Approximate values from a learned model for known or invented materials.

La3NdHf4O14 [R-3m] by ML-r2SCAN, quasi-harmonic to first order → r2SCAN-calculated average linear thermal expansivity at T = 300 K 9.3 ppm/°C
TbMgGa5O10 [P21/c] by ML-r2SCAN, quasi-harmonic to first order → r2SCAN-calculated average linear thermal expansivity at T = 300 K 5.4 ppm/°C
Ta9Al10V6 [R3m] by ML-r2SCAN meta-GGA → mean linear CTE at 300 K 7.1 ppm/°C
Ca14Mg28TaNb2Sb3 [C2] by ML-r2SCAN, quasi-harmonic to first order → r2SCAN-calculated average linear thermal expansivity at T = 300 K 17.8 ppm/°C
Hf4N [P3221] by ML-r2SCAN meta-GGA → mean linear CTE at 300 K 6.2 ppm/°C
Lu3UGeO9 [P2] by ML-r2SCAN meta-GGA → mean linear CTE at 300 K 6.2 ppm/°C
Sr4Zn [Cmcm] by ML-r2SCAN meta-GGA → mean linear CTE at 300 K 19.9 ppm/°C
Zr5Sb4 [P63/mcm] by ML-r2SCAN meta-GGA → mean linear CTE at 300 K 10.9 ppm/°C